Sn4Sb3N (No. 215), neutral Sb-site vacancy, in the antimony-rich limit
functional: ML-r2SCAN+rVV10
formation energy: 0.78 eV

Al3Ti7Sn4 (No. 12)
functional: ML-r²SCAN
shear modulus: 60 GPa

Pbca ZnAs(001) on R-3c NdAlO3(01-12)
functional: ML-r2SCAN+rVV10 with HSE06 band edges
remark: 4f levels left out
valence offset (film less substrate): 2.61 eV

V3AsSe3 (No. 176)
functional: ML-r²SCAN
formation energy: -0.85 eV per atom

CaZnOSe (P63mc)
functional: ML-r²SCAN
shear modulus: 34.3 GPa

Er2MgSe4 (Fd-3m), Ca on Er's site
functional: ML-r2SCAN+rVV10 with HSE06 band edges
remark: further charges may be stable; 4f levels left out
transition level above valence band (0/-1): 0.24 eV

NbC(100) contact to monolayer SnS2
functional: ML-r2SCAN+rVV10 with HSE06 band edges
remark: this method failed a lab check
electron barrier: 0.14 eV

β-Ga2O3(001) covered by YPd3
functional: ML-r2SCAN with HSE06 band edges
remark: this method failed a lab check
electron barrier: 0.15 eV

monocalcium aluminate-II
functional: ML-r²SCAN
static dielectric constant: 9.5

amorphous HfO2 on GaAs
functional: ML-r2SCAN with hybrid band edges, after melting in r2SCAN
remark: this method failed a lab check
electron barrier: 2.07 eV

CaTi2O4(001) on top of Be(0001), fit 3
functional: ML-r2SCAN+rVV10
remark: this method failed a lab check
work of separation: 1.99 J/m²

amorphous silver-tin-bismuth-tellurium (20 at.% Ag, 16 at.% Sn, 12 at.% Bi and 52 at.% Te)
functional: ML-r2SCAN+rVV10
remark: a learned potential made the glass
density: 6.83 g/cm³